Estimated by a model fitted to DFT

crystal  theory  remark  ideal work of separation [J m⁻²]
monoclinic NbTe₂(101̄)/cubic NaF(100) interface  ML-estimated r2SCAN+rVV10  this method failed a lab check: work of separation  0.19
cubic V₃Sn(111)/cubic V(111) interface  ML-estimated r2SCAN+rVV10  -  5.64
P-3m1 NiTe2(0001) on Cmcm YSi(111)  ML-estimated r2SCAN+rVV10  -  1.3
tetragonal BaTiO₃(100)/tetragonal RbN₃(001) interface  ML-estimated r2SCAN+rVV10  -  0.67
hexagonal LiPd(101̄0)/orthorhombic In₄Te₃(010) interface  ML-estimated r2SCAN+rVV10  this method failed a lab check: work of separation  1.04
Pm-3m ScAl3(110) on P-3m1 Ta2C(10-10)  ML-estimated r2SCAN+rVV10  -  3.9
cubic Sc₃InN(100)/tetragonal Rb₂HgO₂(001) interface  ML-estimated r2SCAN+rVV10  this method failed a lab check: work of separation  0.4
cubic HoTl(111)/hexagonal Be(0001) interface  ML-estimated r2SCAN+rVV10  -  2.18
tetragonal RuO₂(100)/tetragonal Ca₄As₂O(101) interface  ML-estimated r2SCAN+rVV10  this method failed a lab check: work of separation  1.84
cubic Na(100)/hexagonal CdBr₂(0001) [4H polytype] interface  ML-estimated r2SCAN+rVV10  this method failed a lab check: work of separation  0.37
orthorhombic BiVO₄(010)/orthorhombic ZnO₂H₂(001) interface  ML-estimated r2SCAN+rVV10  -  1.12
cubic AlP(100)/tetragonal BaSrTi₂O₆(110) [perovskite (100)] interface  ML-estimated r2SCAN+rVV10  -  1.85